Estimates for ideal, clean interfaces

ML-r²SCAN+rVV10 predicts that a film of Ti3AlC (100) [Pm-3m] on SrGa4 (112) [I4/mmm] has a work of separation of 2.16 J/m².
ML-r²SCAN+rVV10 gives a film of ZrTe (10-10) [P-6m2] on Li2Te (111) [Fm-3m] (remark: this method failed a lab check: work of separation) a work of separation of 0.33 J/m².